crystal  system  method  dissolution energy from the elemental solute [eV]
alpha-chromium  single silicon impurity atom  ML-DFT-r2SCAN  -0.51